{"formula": "tetragonal Ba2Sr2ZnInAg", "sg": "P4/mmm", "xc": "ML-r²SCAN", "cohesive energy with SOC [eV/atom]": 2.32}
{"formula": "cubic Ag4MgH6", "sg": "Im-3m", "xc": "ML-r²SCAN+rVV10", "cohesive energy with SOC [eV/atom]": 2.53}
{"formula": "Hf2Si15Ni33Ir12", "sg": "P-6", "xc": "ML-r²SCAN", "cohesive energy with SOC [eV/atom]": 5.50}
{"formula": "Th2Zr2Pt", "sg": "I4/mmm", "xc": "ML-r²SCAN", "cohesive energy with SOC [eV/atom]": 5.90}
{"formula": "trigonal Ge3CrTe8", "sg": "P31m", "xc": "ML-r²SCAN+rVV10", "cohesive energy with SOC [eV/atom]": 2.85}
{"formula": "hexagonal Al3Rh2SbZn3", "sg": "P-62m", "xc": "ML-r²SCAN", "cohesive energy with SOC [eV/atom]": 3.47}
{"formula": "monoclinic NaIn5Br6", "sg": "C2/m", "xc": "ML-r²SCAN+rVV10", "cohesive energy with SOC [eV/atom]": 2.60}
{"formula": "orthorhombic Ra(YF4)Cl", "sg": "Pmn21", "xc": "ML-r²SCAN", "cohesive energy with SOC [eV/atom]": 5.57}
{"formula": "tetragonal Ni2PdPt9", "sg": "P4/mmm", "xc": "ML-r²SCAN", "cohesive energy with SOC [eV/atom]": 5.03}
{"formula": "Ca2Cu2Ga", "sg": "P4/mbm", "xc": "ML-r²SCAN", "cohesive energy with SOC [eV/atom]": 3.16}
{"formula": "orthorhombic SrTh10ScSn2Bi8", "sg": "Imm2", "xc": "ML-r²SCAN+rVV10", "cohesive energy with SOC [eV/atom]": 4.76}
{"formula": "tetragonal Ca5Ta3V10BiIr", "sg": "I4/mcm", "xc": "ML-r²SCAN", "cohesive energy with SOC [eV/atom]": 4.45}
{"formula": "Al10Ni12Ag21Pt3", "sg": "P-6m2", "xc": "ML-r²SCAN", "cohesive energy with SOC [eV/atom]": 3.79}
{"formula": "orthorhombic La3Pt4Zn4", "sg": "Immm", "xc": "ML-r²SCAN", "cohesive energy with SOC [eV/atom]": 4.39}
{"formula": "rhombohedral Sr4CaSe5", "sg": "R-3m", "xc": "ML-r²SCAN+rVV10", "cohesive energy with SOC [eV/atom]": 4.69}
{"formula": "monoclinic Na2HfTe3", "sg": "C2/c", "xc": "ML-r²SCAN+rVV10", "cohesive energy with SOC [eV/atom]": 3.61}
{"formula": "rhombohedral ScZn2GaAgPd5", "sg": "R-3m", "xc": "ML-r²SCAN", "cohesive energy with SOC [eV/atom]": 3.91}
{"formula": "NaYFe6TeP4", "sg": "P-42m", "xc": "ML-r²SCAN", "cohesive energy with SOC [eV/atom]": 4.21}
{"formula": "cubic V6CoPd6W3", "sg": "Im-3m", "xc": "ML-r²SCAN", "cohesive energy with SOC [eV/atom]": 5.13}
{"formula": "orthorhombic Mg3Mo", "sg": "Cmcm", "xc": "ML-r²SCAN", "cohesive energy with SOC [eV/atom]": 2.49}
{"formula": "SrCa2Pd3Pt6", "sg": "R-3m", "xc": "ML-r²SCAN", "cohesive energy with SOC [eV/atom]": 4.87}
{"formula": "cubic Mn3V6Ga2Ni14As3", "sg": "F-43m", "xc": "ML-r²SCAN", "cohesive energy with SOC [eV/atom]": 4.44}
{"formula": "monoclinic Pd4NiAg3", "sg": "C2/m", "xc": "ML-r²SCAN", "cohesive energy with SOC [eV/atom]": 3.76}
{"formula": "tetragonal CoIrIn2", "sg": "P4/mmm", "xc": "ML-r²SCAN", "cohesive energy with SOC [eV/atom]": 3.91}
{"formula": "monoclinic Ba16SnSb10Br6", "sg": "P21/m", "xc": "ML-r²SCAN+rVV10", "cohesive energy with SOC [eV/atom]": 3.87}
{"formula": "triclinic Mg5Bi12Au6", "sg": "P-1", "xc": "ML-r²SCAN+rVV10", "cohesive energy with SOC [eV/atom]": 2.57}
{"formula": "MgZr3Pt2", "sg": "Pmc21", "xc": "ML-r²SCAN", "cohesive energy with SOC [eV/atom]": 5.64}
{"formula": "monoclinic NiCo5Te12", "sg": "C2/m", "xc": "ML-r²SCAN+rVV10", "cohesive energy with SOC [eV/atom]": 3.32}
{"formula": "tetragonal NiPdBi", "sg": "P4/nmm", "xc": "ML-r²SCAN", "cohesive energy with SOC [eV/atom]": 3.49}
{"formula": "tetragonal Mg2BiSb3Ru4", "sg": "P4", "xc": "ML-r²SCAN", "cohesive energy with SOC [eV/atom]": 3.85}
{"formula": "tetragonal Ag2IF", "sg": "I-42d", "xc": "ML-r²SCAN+rVV10", "cohesive energy with SOC [eV/atom]": 2.72}
{"formula": "hexagonal La7AlNi23Ge14", "sg": "P6mm", "xc": "ML-r²SCAN", "cohesive energy with SOC [eV/atom]": 4.79}